Machine-learning estimates, not calculations

{"compound": "I4/mcm Co2B(101)/I-43d Y2C3(110) interface", "method": "surrogate r2SCAN+rVV10", "interfacial work of separation [J/m^2]": 2.88}
{"compound": "Pm-3m LaMg(110)/R-3 Y6WO12(11-20) interface", "method": "surrogate r2SCAN+rVV10", "remark": "this method failed a lab check: work of separation", "interfacial work of separation [J/m^2]": 1.42}
{"compound": "Pm-3m YAg(110)/Fm-3m Ag(110) interface", "method": "surrogate r2SCAN+rVV10", "interfacial work of separation [J/m^2]": 2.31}
{"compound": "R-3m Y2C(0001) on Pnnm NiSb2(101)", "method": "surrogate r2SCAN+rVV10", "interfacial work of separation [J/m^2]": 2.63}